Estimates for ideal, clean interfaces

Task: estimate the ML-estimated r2SCAN+rVV10 result for a Hf3Si2 (100)/potassium selenide (111) stack (remark: this method failed a lab check: work of separation).
Answer: separation work 0.93 J m-2

Task: estimate the ML-estimated r2SCAN+rVV10 result for a zirconium trialuminide (001)/YAg (100) stack.
Answer: separation work 2.7 J m-2

Task: estimate the ML-estimated r2SCAN+rVV10 result for a cesium hexachloroplatinate (110)/Cu2SiS3 (010) stack.
Answer: separation work 0.35 J m-2

Task: estimate the ML-estimated r2SCAN+rVV10 result for a BaAgSb (10-10)/lanthanum niobate (110) stack.
Answer: separation work 0.76 J m-2

Q: What does ML-estimated r2SCAN+rVV10 give for I41/amd Sn(100) on R-3 Y6WO12(11-20) (remark: this method failed a lab check: work of separation)?
A: The separation work is 0.73 J m-2.

Task: estimate the ML-estimated r2SCAN+rVV10 result for Cmcm YSi(001) on Fm-3m GeTe(111) (remark: this method failed a lab check: work of separation).
Answer: separation work 1.5 J m-2

Q: What does ML-estimated r2SCAN+rVV10 give for P-3m1 La2O2Se(0001) on I4/mmm Sr4As2O(001)?
A: The separation work is 0.7 J m-2.

Q: What does ML-estimated r2SCAN+rVV10 give for a Cu6Sn5 (001)/rhodium (100) stack?
A: The separation work is 3.71 J m-2.

Q: What does ML-estimated r2SCAN+rVV10 give for a strontium chloride (110)/lanthanum vanadate (001) stack?
A: The separation work is 0.67 J m-2.

Q: What does ML-estimated r2SCAN+rVV10 give for a cobalt disilicide (111)/Pd3Te2 (021) stack?
A: The separation work is 2.44 J m-2.

Q: What does ML-estimated r2SCAN+rVV10 give for a zinc monoantimonide (010)/CaMg2As2 (10-11) stack?
A: The separation work is 0.6 J m-2.

Q: What does ML-estimated r2SCAN+rVV10 give for a rubidium calcium fluoride (100)/strontium selenide (100) stack?
A: The separation work is 0.79 J m-2.

Task: estimate the ML-estimated r2SCAN+rVV10 result for Pd(111) on V2O5(001) (shcherbinaite structure) (remark: this method failed a lab check: a work of adhesion's change between two substrates).
Answer: ideal work of separation (W_sep) 0.8 J m-2

Q: What does ML-estimated r2SCAN+rVV10 give for Al3Sc(111) on RuO2(101) (rutile structure) (remark: this method has passed no lab check, and failed one on pairs that react)?
A: The ideal work of separation (W_sep) is 4.17 J m-2.

Q: What does ML-estimated r2SCAN+rVV10 give for a rhodium (111)/tungsten ditelluride (001) stack?
A: The separation work is 1.67 J m-2.

Task: estimate the ML-estimated r2SCAN+rVV10 result for I4/m Zr5Te4(110) on P21/c Pd7Se2(001).
Answer: separation work 1.82 J m-2

Q: What does ML-estimated r2SCAN+rVV10 give for a strontium fluoride (110)/phosphorus pentoxide (100) stack?
A: The separation work is 0.29 J m-2.

Q: What does ML-estimated r2SCAN+rVV10 give for Pm-3m RuAl(100) on P6/mmm YB2(10-11)?
A: The separation work is 4.95 J m-2.

Task: estimate the ML-estimated r2SCAN+rVV10 result for a titanium aluminum carbide 312 (0001)/Hf2Ge (112) stack.
Answer: separation work 3.84 J m-2

Q: What does ML-estimated r2SCAN+rVV10 give for the nickel (111)/rhombohedral perovskite-structured lanthanum aluminate (10−14) interface (remark: this method failed a lab check: a work of adhesion's change between two substrates)?
A: The ideal work of separation (W_sep) is 1.48 J m-2.

Task: estimate the ML-estimated r2SCAN+rVV10 result for a tungsten monoboride (112)/neodymium monotelluride (100) stack.
Answer: separation work 2.12 J m-2

Task: estimate the ML-estimated r2SCAN+rVV10 result for Fm-3m Au(100) on Fd-3m ZnAl2O4(100) (remark: this method failed a lab check: work of separation).
Answer: separation work 1.04 J m-2

Q: What does ML-estimated r2SCAN+rVV10 give for Cr(110) on B-ended ReB2(0001) (rhenium diboride structure) (remark: this method has passed no lab check, and failed one on pairs that react)?
A: The ideal work of separation (W_sep) is 4.43 J m-2.

Task: estimate the ML-estimated r2SCAN+rVV10 result for I4/mmm In(101) on P63/mmc Zr2InN(0001).
Answer: separation work 3.15 J m-2

Q: What does ML-estimated r2SCAN+rVV10 give for an iron palladium (001)/diiridium phosphide (100) stack?
A: The separation work is 7.1 J m-2.

Task: estimate the ML-estimated r2SCAN+rVV10 result for a zirconium digermanide (010)/nickel arsenide (10-11) stack.
Answer: separation work 2.86 J m-2

Task: estimate the ML-estimated r2SCAN+rVV10 result for a Cu6Sn5 (110)/titanium aluminide (101) stack.
Answer: separation work 2.7 J m-2

Q: What does ML-estimated r2SCAN+rVV10 give for Ga(010) on PtSi(210) (MnP structure) (remark: this method has passed no lab check, and failed one on pairs that react)?
A: The ideal work of separation (W_sep) is 1.99 J m-2.

Q: What does ML-estimated r2SCAN+rVV10 give for Fm-3m Cu(100) on C2/c Ba2ZnO3(001) (remark: this method failed a lab check: work of separation)?
A: The separation work is 1.12 J m-2.

Task: estimate the ML-estimated r2SCAN+rVV10 result for I4/mcm Ta2Si(211) on Pnma SrCO3(001) (remark: this method failed a lab check: work of separation).
Answer: separation work 0.73 J m-2

Task: estimate the ML-estimated r2SCAN+rVV10 result for an iron palladium (001)/cobalt disilicide (111) stack.
Answer: separation work 4.51 J m-2

Q: What does ML-estimated r2SCAN+rVV10 give for a pentamolybdenum trisilicide (100)/SrGd2O4 (001) stack (remark: this method failed a lab check: work of separation)?
A: The separation work is 1.46 J m-2.